Estimates from a network trained on simulations (not calculations):

ML-r2SCAN+rVV10 predicts that the 1L-PdS₂/copper (100) interface has a unrelaxed work of separation of 1.33 J/m².

ML-HSE06 gives Ra₂Ca₂TiS₃O₁₅ [R3c] an electronic permittivity of 2.81.

ML-r2SCAN+U predicts that Mn₃B₇O₁₃Br [F4̄3c] (remark: without LO-TO splitting) has a highest zone-center phonon frequency of 1228 cm-1.

ML-r²SCAN gives amorphous SiO2/HfO2 with an oxide layer of 75% Y and 25% Pa (remark: a learned potential made the glass; this method failed a lab check; the HfO2 is largely crystalline) a threshold shift of -0.267 V.

ML-r2SCAN+rVV10 with HSE06 band edges gives orthorhombic Zr₃AlN (001)/cubic strontium fluoride (111) (remark: this method failed a lab check) an electron barrier of 1.84 eV.

ML-r²SCAN gives BaSm2O4 [Pnma] a hole mass of 3.6 m_e.

an ML model of the study of a defect (r2SCAN+rVV10, against HSE06's band edges) gives interstitial Ir in Sr3Ga2N4 [Pnna] (remark: further charges may be stable) a defect's formation energy in mid-gap, under the growth that favours it of 4.15 eV.

ML-r²SCAN gives the Nb₂₄Al₇Ge (110) surface [Fm3̄m] a surface energy of 2.24 J/m2.